Q: What does ML-PBE0 give for a missing fluorine atom (v(F)) in CdF2 in Fm-3m, No. 225 (remark: further charges may be stable)?
A: The transition level above valence band (+1/0) is 5.77 eV.

Task: estimate the ML-r²SCAN with HSE06 band edges result for samarium replacing zinc (Sm(Zn)) in Zn3MgSe4 in P-43m, No. 215 (remark: further charges may be stable; 4f levels left out).
Answer: transition level above valence band (+1/0) 2.63 eV